{"formula": "tetragonal La8 Sb5 Sn1", "sg": "I-4", "xc": "ML-r²SCAN", "elastic constant (C11) [GPa]": 106}
{"formula": "rhombohedral Ag2 F3 Ir1 O2 Se1", "sg": "R3m", "xc": "ML-r2SCAN+rVV10", "elastic constant (C11) [GPa]": 113}
{"formula": "rhombohedral Ga1 Rh1 Y2", "sg": "R3m", "xc": "ML-r2SCAN+rVV10", "elastic constant (C11) [GPa]": 115}
{"formula": "LaC6", "sg": "P63/mmc", "xc": "ML-r²SCAN", "elastic constant (C11) [GPa]": 530}
{"formula": "HfCu2Al5", "sg": "I4/mmm", "xc": "ML-r²SCAN", "elastic constant (C11) [GPa]": 217}
{"formula": "orthorhombic Al3 Cr4 Cu15 Pt8 Rh16", "sg": "Pbam", "xc": "ML-r²SCAN", "elastic constant (C11) [GPa]": 301}
{"formula": "tetragonal Cu6 Ge2 Mn2 Os1 Sc8", "sg": "I4/mmm", "xc": "ML-r²SCAN", "elastic constant (C11) [GPa]": 183}
{"formula": "Ag2CaO2", "sg": "P43212", "xc": "ML-r²SCAN", "elastic constant (C11) [GPa]": 121}
{"formula": "trigonal Ag3 Mg1 Nb4 Ni4", "sg": "P-3", "xc": "ML-r²SCAN", "elastic constant (C11) [GPa]": 236}
{"formula": "Y5Mg2ZnGa3Ir", "sg": "Pmm2", "xc": "ML-r²SCAN", "elastic constant (C11) [GPa]": 104}
{"formula": "monoclinic Ca1 In2 Mg1 Pt4 Sr2", "sg": "Cm", "xc": "ML-r²SCAN", "elastic constant (C11) [GPa]": 97}
{"formula": "HfIn2FeRh2Al3", "sg": "Pmc21", "xc": "ML-r²SCAN", "elastic constant (C11) [GPa]": 205}